KVIn2O6 [Pbcm, orthorhombic], T = 300 K / ML-r2SCAN meta-GGA / median velocity of the phonons responsible for heat conduction: 2.49 km s⁻¹
AgSb2As [P4mm, tetragonal] / ML-r2SCAN+rVV10 / C13: 42 GPa
CuSb [C222] / ML-r2SCAN+rVV10 / Debye temp.: 230 K
Ca4AgSi [P4/mmm] / ML-r2SCAN meta-GGA / reflectance at a wavelength of 650 nm: 58.6 %
SiNiTeSe6 [P2/m, monoclinic] / ML-r2SCAN+rVV10 / imaginary part of the dielectric constant due to interband transitions at 0.75 eV: 12.4
Na3La3Sc2Ag2S10 [P2, monoclinic] / ML-HSE06 hybrid DFT / estimated band gap including spin-orbit coupling: 2.20 eV
SrLa3Zn4Ag4Sn2Rh6 [P4mm, tetragonal] / ML-r2SCAN meta-GGA / bare intraband plasma frequency ħω_p: 3.22 eV
amorphous Si55Sb24Te21 / ML-r2SCAN+rVV10 (remark: a learned potential made the glass) / mean coordination number (MCN): 3.4
CsBaBi [P4/nmm, tetragonal] / ML-r2SCAN meta-GGA / highest longitudinal-optic mode frequency at the Brillouin zone centre: 126 cm^-1
Ta3Pd [Cmcm] / ML-r2SCAN meta-GGA / CIE 1976 lightness: 82.1
MgMo3F12 [C2, monoclinic] / ML-r2SCAN meta-GGA / V/N: 14.2 Å3/atom
Zr3Ni4Bi4 [I-42m, tetragonal], point defect Se_Bi, under the most favorable growth conditions for the defect / ML-r2SCAN with HSE06 band edges (remark: further charges may be stable) / E_form at the VBM (q = +1): 1.00 eV
Na2TlGaBr6 [R3, rhombohedral] / ML-HSE06 hybrid DFT / estimated direct gap Eg,dir with spin-orbit coupling included: 3.80 eV
CaY3CO3 [Pm-3m, cubic] / ML-r2SCAN meta-GGA / ρ: 5.25 g cm⁻³
Zr2TiCu [P4/mmm, tetragonal] / ML-r2SCAN meta-GGA / bare intraband plasma frequency ħω_p: 3.18 eV
SrLaCuSe2S [Cmcm, orthorhombic] / ML-r2SCAN+rVV10 / universal anisotropy index A^U: 0.92
SrLa2HfO6 [R3, rhombohedral] / ML-r2SCAN meta-GGA / cohesive energy including spin-orbit coupling: 6.88 eV per atom
Ni2Si (101) deposited on GaP (100) / ML-r2SCAN+rVV10 / interface dipole barrier: -0.50 eV
KLaTa2O7 [P4/mmm, tetragonal] / ML-r2SCAN meta-GGA / C12: 54 GPa
K3BiF6 [C2/m] / ML-r2SCAN meta-GGA / energy of the next conduction band above the lowest one: 0.31 eV
Rb2Pt(H2O2)(CN)4 [C2/c] / ML-r2SCAN meta-GGA / estimated direct gap Eg,dir with spin-orbit coupling included: 1.57 eV
Rb3Sb2Br9 [P-3m1, trigonal] / ML-r2SCAN+rVV10 / electron eff. mass (ab plane): 0.44 m_e
KIn5Te8 [P-42m] / ML-r2SCAN+SOC / conduction band spin-splitting energy: 1.5 meV
Hf2ZrNi4P4 [Pm] / ML-r2SCAN meta-GGA / resistivity–mean free path product along the best axis: 67.4 ×10⁻¹⁶ Ω m²